Machine-learning estimates for materials that may not exist

K2ZrAg2Sn2Te4Se3 (P-1)
functional: ML-DFT-HSE06
estimated band-gap energy: 0.95 eV

SrCrO3 (strontium chromite) (P21/m, #11)
functional: ML-DFT-HSE06
estimated band-gap energy: 2.29 eV

Ge3P13 (P1, #1)
functional: an ML model of an optimally tuned hybrid with spin-orbit coupling
estimated band-gap energy: 1.20 eV

Li2MnRh2O5 (P3m1)
functional: ML-DFT-HSE06
estimated band-gap energy: 2.51 eV

HgSb4 (P-3m1, #164)
functional: ML-DFT-HSE06
estimated band-gap energy: 0.00 eV

Ba4CaMgBr4O12 (R-3m, #166)
functional: ML-GW (G0W0@r2SCAN)
estimated band-gap energy: 5.44 eV

Zr3In2Ni3SnIr3 (P-1, #2)
functional: ML-DFT-HSE06
estimated band-gap energy: 0.00 eV

Ra2ZrSe4 (P-1)
functional: ML-DFT-HSE06
estimated band-gap energy: 1.92 eV